Approximate values: calculated results with some random noise added.

For a system consisting of a nearest-neighbor Cu_{i}–Ga_{Si} pair in quartz (silica) (P3221, No. 154), the approximate HSE06 hybrid DFT Eb (positive if bound) for neutral defects is 6.2 eV.
With the approximate r2SCAN+rVV10 with HSE06 band edges functional, the barrier height for holes going from the film to the substrate for the cubic GaAs (110)/rhombohedral BaTiO3 (11-20) interface works out to about 3.58 eV.
Based on approximate r2SCAN meta-GGA, the ΔE_seg (bulk Ge → interface) for Al in place of Ge or Si at the interface of Ge on Si0.25Ge0.75(001) (1.59×10¹⁴ per cm²) (remark: the alloy is an ordered stand-in) is estimated at 0.0 eV.
For N on O's site next to Si on Hf's site in HfO2 (Pca21) (remark: some electrons of N_O–Si_Hf(-2) may be the host's own), we find the approximate HSE06 hybrid DFT (1-/2-) level relative to the valence band maximum to be about 4.72 eV.
If approximate HSE06 hybrid DFT is used for a nearest-neighbor P_{Si}–B_{Si} pair in diamond cubic silicon (Fd-3m, No. 227), the resulting Eb (positive if bound) for neutral defects is 1.73 eV.
The predicted Eb (positive if bound) for (Sc_{Hf}–Ta_{Hf})^2- formed from Sc_{Hf}^1- + Ta_{Hf}^1- for Sc on Hf's site next to Ta on Hf's site in HfO2 (Pca21), using approximate PBE0, is 0.0 eV.
Evaluating the segregation energy E_seg from the bulk for Al for Si in plane 5 (site 1, with 1 Ge and 3 Si as neighbours) at a contact of amorphous Ti0.33(Si,Ge)0.67 on Si0.5Ge0.5, sample 4 with approximate HSE06 + spin-orbit coupling gives -0.36 eV.
For a system consisting of the Zr3Si2/Si (001) interface, with Sc segregated at the interface (remark: this method failed its lab check), the approximate r2SCAN with HSE06 band edges EF − Ev at the interface is about 0.52 eV.
Approximate HSE06 hybrid DFT | a nearest-neighbor Zr_{Ga}–Ti_{Ga} pair in β-gallium oxide (C2/m, No. 12) | (2+/1+) level relative to the valence band maximum | 2.64 eV
The approximate r2SCAN+rVV10 with HSE06 band edges data give the barrier height for electrons going from the substrate to the film for P3121 GeO2(10-10) on Cmce LaOS(110) as about -2.18 eV.
The approximate dielectric-dependent hybrid + spin-orbit coupling value of the barrier height for electrons going from the first layer to the second layer for a KNbO3/LaLu0.25Sc0.75O3 heterostructure, pseudomorphic on KNbO3(001) (remark: this method failed a lab check: barrier for electrons) is 3.20 eV.
Using approximate HSE06 (VASP, unrelaxed, k points: 4), we find that the ΔΦBn for the Se-on-Ge defect in atomic layer 4 (site 3, next to 1 Ge and 3 Si atoms) of the Si0.5Ge0.5/amorphous Ti0.33(Si,Ge)0.67 junction, sample 4 is about -0.27 eV.
With approximate r2SCAN meta-GGA, the Ea for diffusion for Re migration by the vacancy mechanism in Nb (Im-3m, bcc, on Nb's site, paired with a vacancy of Nb) is about 3.70 eV.
In the case of a nearest-neighbor F_{O}–F_{O} pair in hafnon (hafnium silicate) (remark: the host may rearrange around F_O–F_O(-2)), the metastable (2-/3-) level's depth below the conduction band minimum from approximate HSE06 hybrid DFT is -0.45 eV.
For reference, the approximate HSE06 hybrid DFT (2+/2-) level's depth below the conduction band minimum for a nearest-neighbor Si_{Hf}–C_{O} pair in monoclinic hafnium oxide is 2.18 eV.
The Eb (positive if bound) for neutral defects obtained with approximate HSE06 hybrid DFT for a nearest-neighbor Zn_{Ga}–C_{O} pair in monoclinic gallium oxide is 1.3 eV.
Approximate HSE06 hybrid DFT | a nearest-neighbor O_{Se}–Nb_{W} pair in 2H-tungsten diselenide (P63/mmc, No. 194) | Eb (positive if bound) for neutral defects | about 0.63 eV
Approximate HSE06 hybrid DFT | Fe in place of Ga or In at the interface of In0.25Ga0.75N on GaN(0001) (2.85×10¹⁴ per cm²) (remark: a nearly equal site gives another shift) | energy change on moving the impurity from the main interface site to the Ga site in the bulk of GaN | 0.0 eV
